Machine-learning estimates, not calculations

| compound | symmetry | system | theory | remark | result |
|---|---|---|---|---|---|
| quartz (silica) | P3_221, trigonal | defect pair of an As atom occupying a Si lattice site and Na in an interstitial position | ML-predicted HSE06 | shallow levels aren't counted | (+1/0) charge transition level above the VBM 3 eV |
| β-Ga2O3 | C2/m | Ca on Ga's site next to a vacancy of Ga | estimated HSE06 | shallow levels aren't counted | (−1/−2) charge transition level above the VBM 2.1 eV |